# Values estimated by a neural network for possibly hypothetical materials

Task: estimate the ML-DFT (r2SCAN) result for scandium magnesium iridium oxide (Sc₂MgIrO₆) (space group No. 146).
Answer: hole mass 6.5 m_e

Task: estimate the ML-DFT (r2SCAN) result for Ni₃Ca deposited on hafnium silicate (remark: a learned potential made the glass).
Answer: unrelaxed work of separation 1.82 J/m²

Task: estimate the ML-r2SCAN+rVV10 result for non-crystalline La₀.₈Zr₀.₂Ox (remark: a learned potential made the glass).
Answer: formation energy -3.70 eV/atom

Task: estimate the ML model of a learned potential result for non-crystalline Ba₀.₅₈S₀.₃₃Se₀.₀₉.
Answer: density 4.66 g/cm³

Q: What does ML-DFT (r2SCAN) give for potassium platinum hydride (KPtH₃) (space group No. 62) (temperature: 300)?
A: The mean lattice thermal conductivity with one isotope of each element at 300 K by the Boltzmann equation in r2SCAN is 2.66 W/(m K).

Q: What does ML-r2SCAN+rVV10 give for non-crystalline Si₀.₇Zr₀.₁₆Hf₀.₁₄Ox (remark: a learned potential made the glass)?
A: The formation energy is -3.15 eV/atom.

Q: What does ML-DFT (r2SCAN) give for the ScNiSi–In₂AsP(110) interface?
A: The interface energy is 0.29 J/m².

Task: estimate the ML-DFT (r2SCAN) result for a neutral Sr vacancy in SrMg3Te4 (space group P3m1) (Sr-rich).
Answer: formation energy 5.17 eV

Q: What does ML-DFT (r2SCAN) give for the lead–aluminum arsenide (001) interface?
A: The interface energy is 0.72 J/m².

Task: estimate the ML model of a dielectric-dependent hybrid+SOC result for the interface of BaₓSr₁₋ₓTiO₃ (x = 0.5) with calcium titanate, strained to KNbO₃ (001) (remark: this method failed a lab check).
Answer: hole barrier from the first layer into the second 0.20 eV

Q: What does ML-hybrid DFT (HSE06) give for the (101̄4) facet of AlO₃P (space group No. 148) (from the bulk band edges)?
A: The ionization energy is 7.50 eV.

Q: What does ML-r2SCAN+rVV10 with HSE06 band edges give for F-43m InSb(110) on P4mm BaTiO3(100)?
A: The valence offset (film less substrate) is 2.93 eV.

Task: estimate the ML-DFT (r2SCAN) result for a dilute In impurity in fcc cobalt metal.
Answer: heat of solution from its element 0.96 eV

Task: estimate the ML-DFT (r2SCAN) result for the (101̄3) facet of hafnium zirconium titanium nitride (Hf₂Zr₂TiN₄) (space group No. 191).
Answer: surface energy 2.04 J/m2

Q: What does ML-r2SCAN+rVV10 give for the (010) facet of Sb₄Se₅ (space group No. 62) (from the bulk band edges)?
A: The ionization energy is 5.16 eV.

Q: What does ML-DFT (r2SCAN) give for titanium iridium aluminum germanide (Ti₃Ir₃AlGe₂) (space group No. 189)?
A: The formation energy is -0.85 eV/atom.